Learned estimates of DFT results for real and hypothetical materials (not first-principles results).

When trigonal Ca3La2Mg4 in P-3m1, no. 164 is calculated with ML-r²SCAN, the ħω_p is 2.39 eV.
We ran ML-r²SCAN on rhombohedral Ru3ZrRh4 in R-3m, no. 166 and found that its ħω_p is 5.10 eV.
We ran ML-r²SCAN on Hf5Ti15Al8Sn4 in Pmmm and found that its predicted band-gap energy is 0.00 eV.
We ran ML-r2SCAN+rVV10 on hexagonal Ti2ZrO5S(10-12) surface in P6_3mc, no. 186 and found that its VBM depth below vacuum is 6.18 eV.
We ran ML-r²SCAN on monoclinic Hf2Zr2Si3Sn3(201) surface in Cm, no. 8 and found that its workfunction is 4.33 eV.
When monoclinic PuScSn2S6 in C2/m, no. 12 is calculated with ML-r²SCAN, the formation energy per atom is -1.27 eV atom⁻¹.
We ran ML-r2SCAN+rVV10 on tetragonal LiBePS4 in I-4, no. 82 and found that its hole effective mass mp* is 1.23 m_0.
We ran ML-r2SCAN+rVV10 with HSE06 band edges on Co_{Mg} in hexagonal magnesium telluride in P6_3/mmc, no. 194 (remark: further charges may be stable) and found that its E(0/+1) - E_VBM is 0.05 eV.